These calculated values have been blurred a little, so none is exact.

The short answer is that the approximate r2SCAN with HSE06 band edges n-SBH for RhO2 on a Ga2AsSb (001) substrate (remark: this method failed its lab check) is about 0.7 eV.
Approximate DFT-r2SCAN | titanium-vacancy-assisted migration of titanium-site vanadium in hcp Ti (remark: The search reached its limit of time before it had tried every likely hop, so a lower path is likelier than usual) | activation energy for diffusion | 3.02 eV
Our approximate r2SCAN+rVV10 estimate of the work of separation W_sep for Cr (110)/Mg-terminated MgB2 (0001) (remark: this method failed its lab check) is about 2.8 J/m2.
The grain boundary segregation energy per defect obtained with approximate DFT-r2SCAN for a Σ3(112) grain boundary in Mo with a vacancy at the compressed site (4-fold supercell) is -0.69 eV.
The value we adopt for the approximate r2SCAN with HSE06 band edges n-SBH of ScGa3 on an AlN (000-1) substrate (remark: this method failed its lab check) is 2.37 eV.
Within approximate DFT-r2SCAN, the E_seg (relative to bulk Al0.5Ga0.5As) for Mn in place of Al or Ga at the interface of Al0.5Ga0.5As on GaAs(001) (1.56×10¹⁴ per cm²) comes to -0.06 eV.
